Throughout this document, values are a machine-learned model's estimates of what the named functional would produce, not calculations or measurements. Some random noise has been added.

For the segregation energy (negative when the best interface site is more stable than a site inside the semiconductor) for the Pt_i defect at the interface of Ti3Cu4 on Ge(001) (remark: an idealized interface), the ML-predicted r2SCAN value is -3.30 eV.
Evaluating the pair binding energy (neutral charge states, negative if unbound) for the Pd_i defect directly beside a single As atom replacing Ge in SiGe with ML-predicted HSE06 gives 0.0 eV.
System: the nearest-neighbour configuration of Si on the F sublattice and an interstitial Li atom in CaF2; functional: ML-predicted HSE06; association energy (energy released on pairing, with all species neutral): 2.79 eV.
Method: ML-predicted HSE06; property: binding energy (energy released when two neutral defects form a neutral pair); structure: a substitutional Ti atom and the Pd interstitial on neighbouring sites in germanium; value: 1.7 eV.
Q: What is the ML-predicted HSE06 defect binding energy (pair and separate parts all uncharged, positive means bound) for a pair of adjacent defects in Si comprising substitutional Ca and the Sr-on-Si substitution? A: 2.5 eV.
The predicted binding energy of the added interstitial for the Ta_i defect added to a vacancy decorated with one In on adjacent substitutional sites in germanium (remark: all defects neutral), using ML-predicted HSE06, is 2.8 eV.
For the Pd_i defect as a nearest neighbour of Zr at a site normally held by Si in SiGe, ordered as zinc blende (the real alloy is random), the binding energy (separated minus paired, all defects neutral) at the ML-predicted HSE06 level of theory is 1.5 eV.
ML-predicted HSE06 predicts the pair binding strength (energy by which the neutral pair lies below its separate neutral constituents) for the nearest-neighbour pair of the Zr_Si substitutional defect and Ag at a site normally held by Ge in SiGe, ordered as zinc blende (the real alloy is random) to be about 1.5 eV.
The binding energy obtained with ML-predicted HSE06 for the 1NN complex of the Co interstitial with Sn on the Ge sublattice in germanium (remark: all defects neutral) is 0.3 eV.
ML-predicted HSE06 | one F atom in an interstitial position held at the dopant-decorated vacancy Sn2V in silicon | attachment energy (one extra neutral interstitial joining a neutral cluster, positive if bound) | 2.5 eV
In this work, the relaxed interfacial work of separation for the AgMg(110)-on-aluminium diboride-type ScB2(10-11) interface carrying B at a dose of 9.6e14 cm^-2 (remark: this method has passed no lab check, and failed one on pairs that react) at the ML-predicted r2SCAN+rVV10 level is 1.92 J/m2.
ML-predicted r2SCAN puts the segregation energy per atom (most stable interface position minus a position inside the semiconductor) for one P atom in place of a host Si atom where Al meets SiGe(001) (remark: an idealized interface) at -0.9 eV.
For monolayer MoS2 containing one O atom in place of a host S atom and one O atom in place of a host S atom as nearest neighbours, we find the ML-predicted HSE06 neutral complex binding energy to be about 0.5 eV.
For reference, the ML-predicted HSE06 incremental interstitial binding energy for the defect in silicon made by adding interstitial W to a complex of one vacancy and one Bi on adjoining lattice sites (remark: all defects neutral) is 2.7 eV.
As for Se substituting for Si at an interface site in the Er5Si3/Si(111) stack (remark: an idealized interface), the bulk-to-interface segregation energy with ML-predicted r2SCAN comes out at -4.16 eV.
The entry for an extra Cl atom between lattice sites in the interfacial region of RhSi/SiGe(001) (remark: an idealized interface) records the ML-predicted r2SCAN segregation energy (best interface site versus semiconductor bulk, negative values favour pile-up) as -2.3 eV.
